Provenance: each value below was estimated by a machine-learned model emulating the named method, and none was calculated or measured. Some random noise has been added.

What does ML-predicted HSE06 give for the binding energy (separated minus paired, all defects neutral) of SiGe with the Br-on-Si substitution sitting right next to Na substituting for Ge? 3.3 eV.
Turning to an overlayer of Li(110) on Mo2C(111) (ζ-Fe2N structure) with H at 5.1 atoms per nm² at the buried interface (remark: not checked against measurements), the ML-predicted r2SCAN impurity-modified work of separation amounts to about 2.4 J/m2.
The predicted relaxed separation work (lower of the values for leaving the impurity on the film or on the substrate) for Al(001)/NaF(110) (rock salt structure) with O at 5.6 atoms per nm² between film and substrate (remark: not checked against measurements), using ML-predicted r2SCAN, is about 1.09 J/m².
For an interface between LaGe (relaxed from COD 7222537) and Si(111) containing one Mg atom in place of a host Si atom (remark: an idealized interface), the ML-predicted r2SCAN energy of segregation (dopant at the optimal interface site minus dopant in the semiconductor) is -2.53 eV.
Density functional theory with ML-predicted r2SCAN puts the segregation energy (energy change on moving the dopant from inside the semiconductor to its most stable interface site) for the Ge-on-Si substitution at the interface that Si(001) forms with Y2Au (relaxed from COD 2018284) (remark: an idealized interface) at about -0.3 eV.
If ML-predicted r2SCAN is used for Re on Si(110) with Zn on a host lattice site at the interface (remark: an idealized interface), the resulting interface segregation energy (lowest-energy interface site minus semiconductor bulk site) is about -2.34 eV.
With ML-predicted r2SCAN, the work of separation after relaxation for Ir(111) deposited over B at an areal density of 12.3 nm^-2 on rock salt-type KCl(001) (remark: not checked against measurements) is 0.38 J/m².
Note that the ML-predicted r2SCAN relaxed separation energy per unit area for an interface holding B at an areal density of 3.4 nm^-2 between Cu(001) and RuB2(110) (ruthenium diboride structure) (remark: not checked against measurements) is 3.0 J/m².
Property: defect-pair binding energy; system: a complex of one Ba atom in place of a host Ge atom and the S_Ge substitutional defect at nearest-neighbour separation in germanium (remark: all defects neutral); ML-predicted HSE06 value: 2.64 eV.
The ML-predicted HSE06 functional places the overall binding energy for the vacancy-dopant cluster CBi2V in Si (Fd-3m) (remark: all defects neutral) at 3.9 eV.
Using ML-predicted HSE06, we find that the vacancy-dopant cluster binding energy (amount by which the neutral cluster lies below all its isolated neutral parts) for a complex of one vacancy and three In and one Zn on adjoining lattice sites in Ge is 3.9 eV.
Question: For an overlayer of Bi(0001) on ZnO(10-10) (wurtzite structure) with 6.0 atoms of Ti per square nanometre at the buried interface (remark: not checked against measurements), what is the relaxed separation energy per unit area in ML-predicted r2SCAN? Answer: 1.4 J/m².
The value we adopt for the ML-predicted HSE06 neutral complex binding energy of a complex of Sn occupying one La site and substitutional Au on the Al site at nearest-neighbour separation in LaAlO3 is 3.3 eV.
The entry for a defect pair in SiGe, ordered as zinc blende (the real alloy is random) with a single Se atom replacing Ge next to the Pt-on-Si substitution records the ML-predicted HSE06 neutral-state binding energy as 2.1 eV.
Q: What is the ML-predicted r2SCAN work of adhesion (energy per area to part the interface into relaxed surfaces, leaving the impurity where the energy is lower) for the Ag(111)-on-delafossite-type PdCoO2(01-12) interface carrying Mn at an areal density of 7.0 nm^-2 (remark: not checked against measurements)? A: about 1.6 J/m².
Question: For the centre in zinc-blende GaAs resulting from the capture of interstitial Na by a vacant Ga site, what is the defect-pair binding energy (all species neutral, positive for attraction) in ML-predicted HSE06? Answer: about 2.5 eV.
The segregation energy per dopant atom that ML-predicted r2SCAN assigns to an interstitial Zr atom at the buried interface of Ni5Ga3-covered Si(001) (remark: an idealized interface) is -2.6 eV.
